# Neural-network predictions for known or invented materials (not first-principles results)

With ML-r2SCAN, we obtain for Be3GeRu2 (space group P4/mmm, #123) a real part of the dielectric function at 633 nm of 0.